Estimated by a model fitted to DFT

P-3m1 Sc2C(01-11) on P4/nmm TaMoN(001) was studied in ML-predicted r2SCAN+rVV10, where its ideal work of separation equals 2.59 J/m2.
Within ML-predicted r2SCAN+rVV10, cubic Li2Te(111) on a tetragonal SrWO4(112) substrate is found to have an ideal work of separation of 0.54 J/m2.
I-42d CaGeN2(110) on R3m InSe(0001) was studied in ML-predicted r2SCAN+rVV10, where its ideal work of separation equals 0.39 J/m2.
Within ML-predicted r2SCAN+rVV10, CsCl-type TbZn(110) on a monoclinic ZnWO4(010) substrate (remark: this method failed a lab check: work of separation) is found to have an ideal work of separation of 1.99 J/m2.
tetragonal MgF2(100) on a cubic KCl(100) substrate was studied in ML-predicted r2SCAN+rVV10, where its ideal work of separation equals 0.38 J/m2.
Within ML-predicted r2SCAN+rVV10, Cmcm TiSi2(001) on Cmce Bi2TeO6(110) (remark: this method failed a lab check: work of separation) is found to have an ideal work of separation of 2.48 J/m2.
Within ML-predicted r2SCAN+rVV10, tetragonal Sr2Nb5O9(001) on a rhombohedral KErS2(0001) substrate (remark: this method failed a lab check: work of separation) is found to have an ideal work of separation of 0.45 J/m2.
Im-3m Na(100) on I-4 ZnAl2Te4(100) was studied in ML-predicted r2SCAN+rVV10 (remark: this method failed a lab check: work of separation), where its ideal work of separation equals 0.9 J/m2.
Within ML-predicted r2SCAN+rVV10, TiSi2(001) [Cmcm] on an orthorhombic SrHfO3(001) substrate (remark: this method failed a lab check: work of separation) is found to have an ideal work of separation of 1.7 J/m2.
fcc Ac(110) on a rhombohedral KYS2(10-14) substrate was studied in ML-predicted r2SCAN+rVV10 (remark: this method failed a lab check: work of separation), where its ideal work of separation equals 0.78 J/m2.
P-3m1 Nd2O3(0001) on I-42d ZnCN2(110) was studied in ML-predicted r2SCAN+rVV10, where its ideal work of separation equals 0.93 J/m2.
hexagonal Co(10-11) on a tetragonal NbPd3(001) substrate was studied in ML-predicted r2SCAN+rVV10, where its ideal work of separation equals 4.73 J/m2.